Surrogate-model predictions

Immm V3B4(112)/P4/nmm PrOCl(001) stack; estimated r2SCAN+rVV10 (remark: this method failed a lab check: work of separation); work of separation: 0.51 J/m²